Surrogate-model predictions

* 4H-carborundum, N incorporated on the Si sublattice complexed with B incorporated on the Si sublattice (N_Si–B_Si): estimated HSE06 (remark: shallow levels aren't counted) transition level above valence band (+1/0) 0.01 eV
* quartz (silicon(IV) oxide) (space group P3221, trigonal), interstitial K complexed with interstitial H (K_i–H_i): estimated HSE06 (remark: shallow levels aren't counted) transition level above valence band (+2/0) 3.71 eV
* zinc-blende gallium monophosphide (space group F-43m, cubic), antisite P on the Ga sublattice complexed with O incorporated on the P sublattice (P_Ga–O_P): ML-predicted HSE06 binding energy (positive if they attract) (O_P(-1) + P_Ga(0) → O_P–P_Ga(-1)) 1.7 eV
* GaAs (space group F-43m), Nb migration by the interstitial mechanism, zinc-blende, charge +4: estimated r²SCAN migration barrier 1.92 eV
* alpha-tin(II) oxide (space group P4/nmm, tetragonal), interstitial Mn complexed with N incorporated on the O sublattice (Mn_i–N_O): ML-estimated HSE06 (remark: shallow levels aren't counted) transition level above valence band (+2/+1) 0.45 eV
* rhombohedral lanthanum aluminium oxide (space group R-3c, rhombohedral), interstitial Br (Br_i) diffusion, singly positive: ML-estimated r²SCAN migration barrier 1.53 eV
* β-gallium sesquioxide (space group C2/m, monoclinic), interstitial O complexed with N incorporated on the O sublattice (O_i–N_O): surrogate HSE06 (remark: shallow levels aren't counted) transition level above valence band (+3/+2) 1.23 eV
* rock-salt magnesium monoxide (space group Fm-3m, cubic), interstitial Cu (Cu_i) diffusion, net charge 0: surrogate r²SCAN migration barrier 0.3 eV
* CuAu-I ordered InGaAs2 (space group P-4m2), Sb on In's site next to Si on In's site, an ordered alloy: estimated HSE06 binding energy (positive if they attract) (Fermi level at the conduction band's bottom) -0.41 eV
* alpha-aluminum(III) oxide, interstitial Li complexed with B incorporated on the Al sublattice (Li_i–B_Al): ML-HSE06 (remark: shallow levels aren't counted) transition level below conduction band (+2/+1) 7.61 eV
* zinc-blende Si0.5Ge0.5, O incorporated on the Ge sublattice complexed with Ni incorporated on the Ge sublattice (O_Ge–Ni_Ge), atomically ordered alloy: ML-estimated HSE06 (remark: shallow levels aren't counted) transition level above valence band (-1/-2) 1.03 eV
* Si2N2O (space group Cmc21), Ag on Si's site next to Sc on Si's site: ML-HSE06 binding energy (positive if they attract) (Ag_Si(0) + Sc_Si(0) → Ag_Si–Sc_Si(0)) 0.86 eV